A fitted model's guesses for possibly hypothetical materials.

At the ML-r²SCAN with HSE06's shift level, amorphous 22.9Ta2O5·41.4SrO·20Al2O3·15.7ZrO2 (remark: a learned potential made the glass; this method failed a lab check) shows an estimated E_g (Tauc) of 5.20 eV. According to ML-r²SCAN with HSE06's shift, amorphous 33.3La2O3·57.3SiO2·9.3TiO2 (remark: a learned potential made the glass; this method failed a lab check) has an estimated E_g (Tauc) of 4.99 eV. At the ML-r²SCAN with HSE06's shift level, a-Ge28Sb6Se66 (remark: a learned potential made the glass; this method failed a lab check) shows an estimated E_g (Tauc) of 1.62 eV. According to ML-r²SCAN with HSE06's shift, amorphous Ge36Sb33Te31 (remark: a learned potential made the glass; this method failed a lab check) has an estimated E_g (Tauc) of 0.27 eV. At the ML-r²SCAN with HSE06's shift level, a-Hf0.56Al0.44O1.083N0.464 (remark: a learned potential made the glass; this method failed a lab check) shows an estimated E_g (Tauc) of 3.96 eV. According to ML-r²SCAN with HSE06's shift, amorphous Sb41Ge34Se25 (remark: a learned potential made the glass; this method failed a lab check) has an estimated E_g (Tauc) of 0.27 eV. According to ML-r²SCAN with HSE06's shift, a-Ge23Te46Se31 (remark: a learned potential made the glass; this method failed a lab check) has an estimated E_g (Tauc) of 0.90 eV. According to ML-r²SCAN with HSE06's shift, amorphous 66.3SiO2·14.3Al2O3·19.4GeO2 (remark: a learned potential made the glass; this method failed a lab check) has an estimated E_g (Tauc) of 5.61 eV. According to ML-r²SCAN with HSE06's shift, amorphous 81.7SiO2·15.4Y2O3·3B2O3 (remark: a learned potential made the glass; this method failed a lab check) has an estimated E_g (Tauc) of 6.60 eV. At the ML-r²SCAN with HSE06's shift level, amorphous 58.3ZrO2·14.3B2O3·27.4SiO2 (remark: a learned potential made the glass; this method failed a lab check) shows an estimated E_g (Tauc) of 5.43 eV. According to ML-r²SCAN with HSE06's shift, amorphous H67Si33 oxynitride with 38% N (remark: a learned potential made the glass; this method failed a lab check) has an estimated E_g (Tauc) of 5.56 eV. At the ML-r²SCAN with HSE06's shift level, amorphous 74.2SiO2·22.6B2O3·3.1K2O (remark: a learned potential made the glass; this method failed a lab check) shows an estimated E_g (Tauc) of 7.93 eV. According to ML-r²SCAN with HSE06's shift, amorphous 60.6PbO·14.3Bi2O3·25.1BaO (remark: a learned potential made the glass; this method failed a lab check) has an estimated E_g (Tauc) of 2.63 eV. According to ML-r²SCAN with HSE06's shift, amorphous 71HfO2·29BaO (remark: a learned potential made the glass; this method failed a lab check) has an estimated E_g (Tauc) of 5.46 eV. At the ML-r²SCAN with HSE06's shift level, amorphous Ta60Si20Hf20 oxide (remark: a learned potential made the glass; this method failed a lab check) shows an estimated E_g (Tauc) of 4.89 eV. At the ML-r²SCAN with HSE06's shift level, amorphous 39.9B2O3·35GeO2·25.2HfO2 (remark: a learned potential made the glass; this method failed a lab check) shows an estimated E_g (Tauc) of 5.89 eV. At the ML-r²SCAN with HSE06's shift level, amorphous 41.1Bi2O3·20.2La2O3·38.7ZrO2 (remark: a learned potential made the glass; this method failed a lab check) shows an estimated E_g (Tauc) of 3.37 eV. According to ML-r²SCAN with HSE06's shift, a-Si11As48Te10Se31 (remark: a learned potential made the glass; this method failed a lab check) has an estimated E_g (Tauc) of 1.25 eV. According to ML-r²SCAN with HSE06's shift, amorphous 37.9La2O3·48.3SiO2·13.8TiO2 (remark: a learned potential made the glass; this method failed a lab check) has an estimated E_g (Tauc) of 4.86 eV. At the ML-r²SCAN with HSE06's shift level, amorphous 54.3La2O3·18.1Bi2O3·27.6HfO2 (remark: a learned potential made the glass; this method failed a lab check) shows an estimated E_g (Tauc) of 3.69 eV. According to ML-r²SCAN with HSE06's shift, amorphous 38.9Al2O3·37.5SiO2·23.6CaO (remark: a learned potential made the glass; this method failed a lab check) has an estimated E_g (Tauc) of 6.07 eV. According to ML-r²SCAN with HSE06's shift, amorphous Ge39Sb21Se24Te16 (remark: a learned potential made the glass; this method failed a lab check) has an estimated E_g (Tauc) of 0.45 eV. According to ML-r²SCAN with HSE06's shift, amorphous 66.7SiO2·30Ta2O5·3.3B2O3 (remark: a learned potential made the glass; this method failed a lab check) has an estimated E_g (Tauc) of 5.11 eV. According to ML-r²SCAN with HSE06's shift, amorphous Sn61Ga19Si12Sb8 oxide (remark: a learned potential made the glass; this method failed a lab check) has an estimated E_g (Tauc) of 2.63 eV. At the ML-r²SCAN with HSE06's shift level, amorphous N56Si35Sr9 oxide (remark: a learned potential made the glass; this method failed a lab check) shows an estimated E_g (Tauc) of 4.73 eV. At the ML-r²SCAN with HSE06's shift level, a-Al0.89La0.06Sr0.05O1.346N0.086 (remark: a learned potential made the glass; this method failed a lab check) shows an estimated E_g (Tauc) of 5.66 eV. According to ML-r²SCAN with HSE06's shift, amorphous Mo53Si32Al15 oxide (remark: a learned potential made the glass; this method failed a lab check) has an estimated E_g (Tauc) of 4.20 eV. According to ML-r²SCAN with HSE06's shift, amorphous Hf67Fe33 oxide (remark: a learned potential made the glass; this method failed a lab check) has an estimated E_g (Tauc) of 4.30 eV. At the ML-r²SCAN with HSE06's shift level, amorphous 88SiO2·12MgO (remark: a learned potential made the glass; this method failed a lab check) shows an estimated E_g (Tauc) of 7.06 eV. According to ML-r²SCAN with HSE06's shift, amorphous 31.9Al2O3·61.1HfO2·6.9La2O3 (remark: a learned potential made the glass; this method failed a lab check) has an estimated E_g (Tauc) of 5.80 eV. At the ML-r²SCAN with HSE06's shift level, amorphous 97.4HfO2·2.6P2O5 (remark: a learned potential made the glass; this method failed a lab check) shows an estimated E_g (Tauc) of 5.50 eV. At the ML-r²SCAN with HSE06's shift level, amorphous 39.8Ga2O3·29.7In2O3·30.5ZrO2 (remark: a learned potential made the glass; this method failed a lab check) shows an estimated E_g (Tauc) of 3.28 eV.